Estimates, from a fitted model

Eu0.85Zn0.15Te (Fm-3m) / ML-estimated Debye temperature / 163 K
> what's the room-temperature ML-estimated Debye temperature of LaMgGe4?
271 kelvins
Working with ZrPRh? Remember its ML-estimated Debye temperature Θ_D is 480 K.
Sample: CoCu4. Known ML-estimated Debye temperature Θ_D: 383 K.
At room temperature, BaBi has an ML-estimated Debye temperature Θ_D of 160 K.
Does anyone have the ML-estimated Debye temperature of AuSe4 handy?
It's 162 kelvins.
Ca4Ir has an ML-estimated Debye temperature of 215 kelvins.